Surrogate-model predictions

When B on Si's site next to interstitial F in 3C-SiC (F-43m) is calculated with estimated DFT-HSE06, the binding energy (positive if they attract) (Fermi level at the conduction band's bottom) is -0.52 eV.

We ran ML-estimated DFT-HSE06 on Al on Ga's site next to Mo on Ga's site in zinc-blende GaAs (F-43m) and found that its binding energy (positive if they attract) (Al_Ga(0) + Mo_Ga(+2) → Al_Ga–Mo_Ga(+2)) is -0.06 eV.

We ran surrogate DFT-HSE06 on C on N's site next to Mo on Al's site in wurtzite AlN (P63mc) and found that its binding energy (positive if they attract) (C_N(-1) + Mo_Al(0) → C_N–Mo_Al(-1)) is 0.5 eV.

When the Ga_Ge–Ba_Ge pair in Ge is calculated with ML-estimated DFT-HSE06, the binding energy (positive if they attract) (Ba_Ge(+2) + Ga_Ge(-1) → Ba_Ge–Ga_Ge(+1)) is 1.1 eV.

We ran ML-estimated DFT-HSE06 on the Li_Si–B_Si pair in low quartz (SiO2) and found that its binding energy (positive if they attract) (between neutral defects) is 2.37 eV.

We ran surrogate DFT-HSE06 on the Cl_i–Ag_Si pair in Si and found that its binding energy (positive if they attract) (Fermi level at the valence band's top) is 0.71 eV.

We ran surrogate DFT-HSE06 on P on Al's site next to Ti on Al's site in α-Al2O3 (R-3c) and found that its binding energy (positive if they attract) (P_Al(+1) + Ti_Al(0) → P_Al–Ti_Al(+1)) is 0.88 eV.

When the H_i–B_C pair in C (Fd-3m) is calculated with ML-predicted DFT-HSE06, the binding energy (positive if they attract) (B_C(-1) + H_i(0) → B_C–H_i(-1)) is -0.21 eV.